Calculated results with some random noise added

The Ca_Hf–N_O complex in monoclinic HfO2 was studied in approximate hybrid DFT (HSE06), where its complex binding energy (Fermi energy at mid-gap, energy released on pairing) equals -0.7 eV.